ordered Ti0.5Zr1.5B (space group No. 191) | ML-r2SCAN meta-GGA | E_f: -0.4 eV atom⁻¹
Mg7Sn4 (103) (space group No. 71) | ML-r2SCAN+rVV10 | E_vac − EF: 4.0 eV
Sm2Te4O11 (space group No. 15) | ML-r2SCAN meta-GGA | effective mass (holes): 2.5 m_e
Hg3ZrTe2Cl6 (space group P21/c) | ML-r2SCAN+rVV10 | effective mass (holes): 2.3 m_e
single-layer PtTe2/ZrSiS | ML-r2SCAN+rVV10 | unrelaxed W_sep: 0.3 J/m^2
a-La-W-O-N (cation ratio La:W = 87:13, N/(N+O) = 0.1) | ML-r2SCAN+rVV10 (remark: a learned potential made the glass) | formation energy: -3.3 eV atom⁻¹
film of PtSn on Si (001), with Au segregation | ML-r2SCAN meta-GGA | specific interfacial energy: 0.6 J/m^2
amorphous Ta65B19Nb16 oxide | ML-r2SCAN+rVV10 (remark: a learned potential made the glass) | gravimetric density: 6.1 g/cc